Machine-learning estimates, not calculations

formula, theory, work of separation W_sep [J/m2]
Cu3TaS4(110) [P-43m] deposited on NiF2(100) [P42/mnm], surrogate r²SCAN+rVV10, 0.62